# Properties predicted by machine learning for materials that may not exist (not first-principles results)

compound, symmetry, method, estimated band gap Eg [eV]
CsK2BSe3, Pmmn, ML-r2SCAN+rVV10, 2.4
BaLaCuSn, F-43m, ML-HSE06, 0.0